Estimated by a model fitted to DFT

## rhombohedral lanthanum aluminium oxide, rhenium–rhenium complex (Re_La–Re_Al)
ML-predicted DFT-HSE06 results
E_b for (Re_Al-Re_La)[-1] formed from Re_Al[0] + Re_La[-1] (> 0 is attractive): 1.3 eV

## low quartz (silicon(IV) oxide), vacancy–arsenic complex (v_Si–As_O)
ML-predicted DFT-HSE06 results
E_b for (As_O-v_Si)[+1] formed from As_O[+1] + v_Si[0] (> 0 is attractive): 8.79 eV

## beta-carborundum, fluorine–boron complex (F_i–B_Si)
ML-DFT-HSE06 results
E_b for Fermi energy at mid-gap (> 0 is attractive): 1.4 eV

## wurtzite GaN [P63mc], As on N's site next to Si on N's site
ML-estimated DFT-HSE06 results
E_b for neutral pair from neutral constituents (> 0 is attractive): 0.56 eV

## C (carbon) [Fd-3m, no. 227], carbon–iodine complex (C_i–I_C)
ML-estimated DFT-HSE06 results
E_b for (I_C-C_i)[-1] formed from I_C[0] + C_i[-1] (> 0 is attractive): 5.54 eV

## monoclinic hafnium(IV) oxide, vacancy–nitrogen complex (v_O–N_O)
ML-estimated DFT-HSE06 results
E_b for (N_O-v_O)[+6] formed from N_O[+4] + v_O[+2] (> 0 is attractive): -1.09 eV

## bixbyite diindium trioxide, strontium–fluorine complex (Sr_In–F_O)
estimated DFT-HSE06 results
E_b for neutral pair from neutral constituents (> 0 is attractive): 2.76 eV

## diamond-cubic germanium, zinc–vacancy pair (v_Ge–Zn_Ge)
surrogate DFT-HSE06 results
E_b for (Zn_Ge-v_Ge)[-2] formed from Zn_Ge[-2] + v_Ge[0] (> 0 is attractive): 0.99 eV

## rutile (titanium(IV) oxide), tantalum–carbon complex (Ta_Ti–C_O)
ML-predicted DFT-HSE06 results
E_b for (C_O-Ta_Ti)[+5] formed from C_O[+4] + Ta_Ti[+1] (> 0 is attractive): -0.09 eV

## β-gallium sesquioxide, tellurium–scandium complex (Te_O–Sc_Ga)
surrogate DFT-HSE06 results
E_b for (Sc_Ga-Te_O)[0] formed from Sc_Ga[0] + Te_O[0] (> 0 is attractive): -0.08 eV

## beta-trisilicon tetranitride, carbon–beryllium complex (C_Si–Be_Si)
ML-predicted DFT-HSE06 results
E_b for (Be_Si-C_Si)[-4] formed from Be_Si[-2] + C_Si[-2] (> 0 is attractive): -1.3 eV

## zincite (zinc monoxide), vacancy–carbon complex (v_O–C_O)
surrogate DFT-HSE06 results
E_b for (C_O-v_O)[-1] formed from C_O[-1] + v_O[0] (> 0 is attractive): 0.32 eV

## rutile SnO2 [P42/mnm], Ca on Sn's site next to La on Sn's site
surrogate DFT-HSE06 results
E_b for (Ca_Sn-La_Sn)[-1] formed from Ca_Sn[0] + La_Sn[-1] (> 0 is attractive): 0.95 eV

## c-elemental silicon, zinc–aluminum complex (Zn_Si–Al_Si)
surrogate DFT-HSE06 results
E_b for Fermi energy at the valence band edge (> 0 is attractive): 1.16 eV

## c-boron nitride, sodium–boron complex (Na_i–B_i)
ML-predicted DFT-HSE06 results
E_b for neutral pair from neutral constituents (> 0 is attractive): 3.09 eV

## monoclinic zirconium(IV) oxide [P21/c, no. 14], manganese–fluorine complex (Mn_i–F_O)
ML-DFT-HSE06 results
E_b for (F_O-Mn_i)[+5] formed from F_O[+1] + Mn_i[+4] (> 0 is attractive): -0.68 eV

## wurtzite beryllium monoxide [P63mc, no. 186], vacancy–hafnium complex (v_O–Hf_Be)
surrogate DFT-HSE06 results
E_b for (Hf_Be-v_O)[+4] formed from Hf_Be[+2] + v_O[+2] (> 0 is attractive): -1.95 eV

## cubic ceric oxide, indium–aluminum complex (In_Ce–Al_Ce)
ML-DFT-HSE06 results
E_b for neutral pair from neutral constituents (> 0 is attractive): 1.13 eV

## cuprite red copper oxide, iron–lanthanum complex (Fe_i–La_Cu)
ML-predicted DFT-HSE06 results
E_b for neutral pair from neutral constituents (> 0 is attractive): 0.3 eV

## CuAu-I ordered InGaAs2 [P-4m2, no. 115], lithium–vacancy complex (Li_i–v_As), an ordered alloy
estimated DFT-HSE06 results
E_b for Fermi energy at the conduction band edge (> 0 is attractive): 0.33 eV

## zinc blende gallium monoarsenide [F-43m, no. 216], indium–carbon complex (In_Ga–C_Ga)
estimated DFT-HSE06 results
E_b for neutral pair from neutral constituents (> 0 is attractive): 0.16 eV

## α-aluminum(III) oxide, oxygen–zinc complex (O_i–Zn_Al)
ML-predicted DFT-HSE06 results
E_b for (Zn_Al-O_i)[-1] formed from Zn_Al[-1] + O_i[0] (> 0 is attractive): 0.25 eV

## hexagonal lanthanum sesquioxide [P-3m1, no. 164], manganese–aluminum complex (Mn_La–Al_La)
ML-predicted DFT-HSE06 results
E_b for (Al_La-Mn_La)[0] formed from Al_La[0] + Mn_La[0] (> 0 is attractive): 0.25 eV

## cubic scandium sesquioxide [Ia-3, no. 206], sodium–boron complex (Na_i–B_Sc)
ML-DFT-HSE06 results
E_b for (B_Sc-Na_i)[+2] formed from B_Sc[+1] + Na_i[+1] (> 0 is attractive): 0.62 eV

## HfZrO4 (hafnium zirconate) [Pc, no. 7], zinc–potassium complex (Zn_Hf–K_Hf), an ordered alloy
ML-DFT-HSE06 results
E_b for (K_Hf-Zn_Hf)[-1] formed from K_Hf[0] + Zn_Hf[-1] (> 0 is attractive): 1.67 eV

## 2H-tungsten(IV) sulfide, antimony–magnesium complex (Sb_W–Mg_W)
ML-estimated DFT-HSE06 results
E_b for neutral pair from neutral constituents (> 0 is attractive): 0.52 eV

## rock salt magnesium monoxide, magnesium–carbon complex (Mg_i–C_Mg)
surrogate DFT-HSE06 results
E_b for (C_Mg-Mg_i)[0] formed from C_Mg[-2] + Mg_i[+2] (> 0 is attractive): 4.65 eV

## zinc-blende InP [F-43m], Cl on P's site next to Y on In's site
estimated DFT-HSE06 results
E_b for Fermi energy at the conduction band edge (> 0 is attractive): 0.35 eV

## CaF2 [Fm-3m], interstitial C next to interstitial vanadium (V, which isn't a vacancy)
ML-DFT-HSE06 results
E_b for (C_i-vanadium_i)[0] formed from C_i[-1] + vanadium_i[+1] (> 0 is attractive): 1.59 eV

## α-quartz germanium(IV) oxide, phosphorus–cadmium complex (P_O–Cd_Ge)
estimated DFT-HSE06 results
E_b for Fermi energy at mid-gap (> 0 is attractive): 3.55 eV

## wurtzite aluminium nitride [P63mc, no. 186], carbon–arsenic complex (C_N–As_N)
estimated DFT-HSE06 results
E_b for Fermi energy at the valence band edge (> 0 is attractive): 0.57 eV

## cubic Y2O3 [Ia-3], Ga on Y's site next to interstitial Y
ML-estimated DFT-HSE06 results
E_b for (Ga_Y-Y_i)[-1] formed from Ga_Y[-2] + Y_i[+1] (> 0 is attractive): 2.39 eV